{"compound": "Sr4Be3HgTe2Se6", "space_group": "P3m1", "method": "ML-HSE06 with spin-orbit coupling", "predicted band gap [eV]": 1.21}
{"compound": "Tl(0001) on SrO(110) (rock salt structure)", "method": "ML-r2SCAN+rVV10 with HSE06 band edges", "n-type Schottky barrier height [eV]": 1.55}